Machine-learning estimates, not calculations

Within ML-estimated HSE06, Mo at a site normally held by Be and substitutional Ga on the Be site on neighbouring sites in wurtzite BeO (remark: shallow levels aren't counted) is found to have a ε(+3/+2) above the valence band maximum of 3.2 eV. A Na_B substitution paired with a Sr atom occupying a B site in c-BN was studied in ML-predicted HSE06 (remark: shallow levels aren't counted), where its transition level above valence band (-1/-2) equals 2.53 eV. Within ML-estimated HSE06, the Si_C-Sn_C pair in diamond (remark: shallow levels aren't counted) is found to have a location of ε(+2/+1) above the valence band edge of 0.2 eV. Substitutional zinc on the gallium site next to a vanadium interstitial in zinc-blende GaP (F4̄3m, No. 216) was studied in ML-HSE06 (remark: shallow levels aren't counted), where its (0/+) donor level above the valence band equals 1.07 eV. Zr on the Si sublattice as a nearest neighbour of Sn at a site normally held by Si in 4H-SiC was studied in ML-HSE06 (remark: shallow levels aren't counted), where its energy of the 0/-1 transition above the valence band top equals 3 eV. The Nb_Mo-Ta_Mo pair in bulk 2H-MoS2 was studied in ML-HSE06 (remark: shallow levels aren't counted), where its ε(-1/-2) referenced to the valence band edge equals 0.36 eV. A Ba atom occupying an Al site paired with a H atom at an interstitial site in theta-Al2O3 was studied in surrogate HSE06 (remark: shallow levels aren't counted), where its ε(0/-2) above the valence band maximum equals 5.07 eV. The In_Hf-Mo_Hf pair in hafnon, HfSiO4 was studied in surrogate HSE06 (remark: shallow levels aren't counted), where its transition level above valence band (-3/-4) equals 7.01 eV. The first-neighbour pair formed by the Li-on-Hf substitution and a single Y atom replacing Hf in monoclinic HfO2 (P21/c) was studied in ML-estimated HSE06 (remark: shallow levels aren't counted), where its thermodynamic charge transition level (-1/-2) from the valence band equals 1.4 eV. Within ML-HSE06, a Fe atom at an interstitial site next to a N_i interstitial in diamond cubic Si (remark: shallow levels aren't counted) is found to have a position of the +1/0 level above the VBM of 0.55 eV. Within ML-estimated HSE06, the nearest-neighbour configuration of As occupying one O site and one Zn atom in place of a host Ge atom in α-quartz GeO2 (remark: shallow levels aren't counted) is found to have a ε(-2/-3) − E_V of 5.18 eV. Within ML-HSE06, the 1NN complex of As substituting for Ga with one Li atom in place of a host Ga atom in β-Ga2O3 (remark: shallow levels aren't counted) is found to have a ε(+1/0) referenced to the valence band edge of 0.95 eV.